Estimated by a model fitted to DFT

* CuPd(110) deposited on TiSi(001): surrogate r²SCAN+rVV10 (remark: this method has passed no lab check, and failed one on pairs that react) work of separation 3.66 J/m²